Estimated by a model fitted to DFT

When the lutetium–boron complex (Lu_Al–B_Al) in wurtzite aluminum nitride is calculated with estimated HSE06 hybrid DFT (remark: shallow levels aren't counted), the transition level above valence band (0/-1) is 5.46 eV.
When the copper–tin complex (Cuᵢ–Sn_Hf) in hafnon (hafnium silicate) is calculated with surrogate HSE06 hybrid DFT (remark: shallow levels aren't counted), the transition level above valence band (-1/-3) is 6.5 eV.
We ran ML-predicted HSE06 hybrid DFT on the sodium–chromium complex (Naᵢ–Crᵢ) in monoclinic zirconia in P2₁/c, #14 and found that its binding energy (positive if they attract) (Cr_i(-1) + Na_i(0) → Cr_i–Na_i(-1)) is 0.59 eV.
When Mg on Ga's site next to Ta on Ga's site in β-Ga2O3 in C2/m is calculated with estimated HSE06 hybrid DFT (remark: shallow levels aren't counted), the transition level below conduction band (+2/+1) is 4.03 eV.
We ran estimated HSE06 hybrid DFT on the tin–silver complex (Sn_Hf–Ag_Hf) in m-hafnium oxide (remark: shallow levels aren't counted) and found that its transition level above valence band (-2/-3) is 2.05 eV.
When the zirconium–calcium complex (Zr_Si–Ca_Si) in alpha-quartz silica is calculated with ML-estimated HSE06 hybrid DFT (remark: shallow levels aren't counted), the transition level above valence band (0/-1) is 3.08 eV.
We ran ML-HSE06 hybrid DFT on the zinc–gallium complex (Zn_Ge–Ga_Ge) in diamond-cubic germanium and found that its binding energy (positive if they attract) (Ga_Ge(-1) + Zn_Ge(-2) → Ga_Ge–Zn_Ge(-3)) is -0.88 eV.
When Zr migration by the vacancy mechanism in SiC in P63mc (4H, on Si's site, paired with a vacancy of Si, charge -2) is calculated with estimated r2SCAN meta-GGA, the migration barrier is 3.72 eV.
We ran ML-estimated r2SCAN meta-GGA on the carbon–vacancy pair moving on the indium sublattice in InP (indium phosphide) in F4̄3m, #216 (zinc-blende, q=-2) and found that its migration barrier is 3.1 eV.
When the nitrogen–palladium complex (Nᵢ–Pd_Si) in c-silicon is calculated with estimated HSE06 hybrid DFT, the binding energy (positive if they attract) (Pd_Si(-1) + N_i(0) → Pd_Si–N_i(-1)) is 1.5 eV.
When Ca on Ga's site next to a vacancy of Sb in zinc-blende GaSb in F-43m is calculated with estimated HSE06 hybrid DFT (remark: shallow levels aren't counted), the transition level above valence band (0/-2) is 0.58 eV.
We ran ML-estimated HSE06 hybrid DFT on the germanium–beryllium complex (Ge_Si–Be_Si) in beta-silicon nitride (remark: shallow levels aren't counted) and found that its transition level above valence band (-1/-2) is 1.51 eV.
We ran ML-estimated HSE06 hybrid DFT on Y on Ga's site next to Y on Ga's site in zinc-blende GaP in F-43m and found that its binding energy (positive if they attract) (Y_Ga(0) + Y_Ga(0) → Y_Ga–Y_Ga(0)) is -0.11 eV.
We ran ML-HSE06 hybrid DFT on the oxygen–iron complex (Oᵢ–Feᵢ) in InGaZnO₄ (IGZO) in P2/m, #10 (ordered mixed crystal) and found that its binding energy (positive if they attract) (Fermi level at mid-gap) is 0.62 eV.
We ran estimated HSE06 hybrid DFT on C on N's site next to interstitial Ni in wurtzite GaN in P63mc and found that its binding energy (positive if they attract) (between neutral defects) is 2.12 eV.
When Pd migration by the interstitial mechanism in GeO2 in P42/mnm (rutile, charge 0) is calculated with surrogate HSE06 hybrid DFT, the migration barrier is 0.41 eV.